These calculated values have been blurred a little, so none is exact

{"formula": "α-Al2O3", "case": "F_O-Ga_Al complex", "xc": "approximate HSE06", "+1/-1 thermodynamic level (from VBM) [eV]": 6.53}
{"formula": "wurtzite GaN", "case": "iron replacing a gallium atom", "xc": "approximate HSE06", "ε(0/-1) measured down from the conduction band edge [eV]": 0.71}